# ML estimates

When LaGdS4 [Fdd2, no. 43] (300 K) is calculated with ML-r2SCAN, the heat-carrier mean free path (median) is 40 nm.